Rough figures, taken from calculations and perturbed at random

approximate HSE06 gives the v_Cu–Zn_Cu pair in cuprite (cuprous oxide) (remark: the host may rearrange around v_Cu(0)) a binding energy Eb (neutral defects, positive if bound) of 2.39 eV.

approximate HSE06 predicts that the v_S–v_S pair in molybdenite (molybdenum disulfide) (space group P6_3/mmc, hexagonal) has a binding energy Eb (v_S^{1-} + v_S^{0} ⇌ (v_S–v_S)^{1-}, positive if bound) of -0.27 eV.

approximate HSE06 gives the Sn_Si–In_Si pair in diamond cubic silicon a binding energy Eb (neutral defects, positive if bound) of 0.44 eV.

approximate HSE06 gives Cl on C's site next to Ti on Si's site in 4H-SiC (space group P63mc) a binding energy Eb (Cl_C^{1+} + Ti_Si^{0} ⇌ (Cl_C–Ti_Si)^{1+}, positive if bound) of 1.05 eV.